NaHgSb (F-43m), (211) face | ML-r²SCAN | O adsorption energy (r2SCAN) 0.68 eV
Ta₄SiSe₄ (Pbam), (210) face | ML-RPBE | Ead of N using RPBE 1.26 eV